Ga₄Y₃La₉O₄ [C2/m] by ML-r2SCAN → intrinsic resistivity at 300 K 148 micro-ohm cm
ScFe6Pt5 [Cmcm] by ML-r2SCAN → intrinsic resistivity at 300 K 14.2 micro-ohm cm
Dy2ScNi2Ge [P2/c] by ML-r2SCAN → intrinsic resistivity at 300 K 95 micro-ohm cm
RuIr₂In₆La₃ [Pbcm] by ML-PBEsol → intrinsic resistivity at 300 K 93 micro-ohm cm